ML estimates for materials that may not exist

At the ML-r2SCAN+U level, Cu3K5O4 (Cmcm) shows a mean sound velocity vm of 2.27 km/s.

According to ML-r²SCAN, Ag12Zn3Zr2Sr15 (I4/mcm) has a mean sound velocity vm of 1.90 km/s.

At the ML-r²SCAN level, AgMn3Li2Te4Se8 (P1) shows a mean sound velocity vm of 1.58 km/s.

According to ML-r²SCAN, Au3Pd8Cr6LuY2 (I4mm) has a mean sound velocity vm of 2.42 km/s.

At the ML-r²SCAN level, HgEr (Pm-3m) shows a mean sound velocity vm of 1.77 km/s.

According to ML-r2SCAN+rVV10, La5Sn3 (P63/mcm) has a mean sound velocity vm of 2.33 km/s.

At the ML-r²SCAN level, Be17Mn2 (P-6m2) shows a mean sound velocity vm of 7.20 km/s.

According to ML-r²SCAN, Ti5ZrC6 (P-1) has a mean sound velocity vm of 6.50 km/s.

At the ML-r²SCAN level, NiTiSi (Pnma) shows a mean sound velocity vm of 4.95 km/s.

According to ML-r²SCAN, V6Zn16Si7 (I4/mmm) has a mean sound velocity vm of 3.92 km/s.

According to ML-r2SCAN+rVV10, PdDySb (P4/nmm) has a mean sound velocity vm of 2.34 km/s.

According to ML-r²SCAN, Mo4CuTi2Zr4C6S (P3m1) has a mean sound velocity vm of 4.51 km/s.

According to ML-r²SCAN, Pt2Co8ZnMn (P321) has a mean sound velocity vm of 2.87 km/s.

According to ML-r²SCAN, Al2Au2CoFeIn2 (P-4m2) has a mean sound velocity vm of 2.19 km/s.

According to ML-r²SCAN, AlRuIrMn (F-43m) has a mean sound velocity vm of 3.80 km/s.

According to ML-r²SCAN, MnAlVS4 (Cm) has a mean sound velocity vm of 3.91 km/s.

According to ML-r2SCAN+rVV10, Ca2MgSi3Bi3 (P-6) has a mean sound velocity vm of 2.09 km/s.

According to ML-r²SCAN, Pd7AgP2 (I4/mmm) has a mean sound velocity vm of 2.36 km/s.

According to ML-r²SCAN, Ni5Pt6 (C2/m) has a mean sound velocity vm of 2.55 km/s.

According to ML-r2SCAN+rVV10, TbKSe2 (R-3m) has a mean sound velocity vm of 2.56 km/s.

At the ML-r²SCAN level, Al2Pt6B (Fm-3m) shows a mean sound velocity vm of 1.78 km/s.

At the ML-r2SCAN+U+rVV10 level, MnLa2SrO6 (Pmmn) shows a mean sound velocity vm of 3.52 km/s.

At the ML-r²SCAN level, TiSiP (C2/m) shows a mean sound velocity vm of 5.65 km/s.

At the ML-r²SCAN level, Pt2Ir3Mo4Hg6Ti6 (I4/mmm) shows a mean sound velocity vm of 2.21 km/s.

At the ML-r²SCAN level, Co5Ga4Zn (P4/mmm) shows a mean sound velocity vm of 3.55 km/s.

At the ML-r²SCAN level, Sn2GaY (P4/mbm) shows a mean sound velocity vm of 2.33 km/s.

According to ML-r2SCAN+rVV10, Cu4Sr3Ba3Sb8 (P2/m) has a mean sound velocity vm of 2.35 km/s.

According to ML-r²SCAN, Ga3CoPd2B4 (P-4m2) has a mean sound velocity vm of 3.42 km/s.

At the ML-r²SCAN level, AlTi3Ba (P21/m) shows a mean sound velocity vm of 2.77 km/s.

At the ML-r²SCAN level, Bi2PbZr6 (P-62m) shows a mean sound velocity vm of 2.45 km/s.

According to ML-r²SCAN, CuRb4TeO6 (P-1) has a mean sound velocity vm of 2.31 km/s.

According to ML-r²SCAN, InAg2BaSe (I4mm) has a mean sound velocity vm of 1.80 km/s.